However they are worded, all statements below give machine-learned estimates of the named method's results, not calculations or measurements. Some random noise has been added.

The table lists the ML-predicted HSE06 pair binding energy (neutral charge states, negative if unbound) for the Te_C substitutional defect and the Sb_C substitutional defect side by side in SiC (P63mc) as about -0.4 eV.
For the neutral complex binding energy of the nearest-neighbour configuration of one Ag atom in an interstitial position and Y on the La sublattice in La2O3, ML-predicted HSE06 yields 1.0 eV.
In the case of the Se_O substitutional defect and a vacancy on the Ge sublattice on neighbouring sites in GeO2 (P3121), the pair binding energy (neutral charge states, negative if unbound) from ML-predicted HSE06 is 6.4 eV.
For a pair of adjacent defects in zinc-blende AlAs comprising the W_Al substitutional defect and Cu at an interstitial site, we find the ML-predicted HSE06 binding energy (separated minus paired, all defects neutral) to be 0.9 eV.
The table lists the ML-predicted HSE06 binding energy for the first-neighbour pair formed by a single Sc atom replacing Si and the Zn-on-Si substitution in SiO2 (P3221) (remark: all defects neutral) as 0.5 eV.
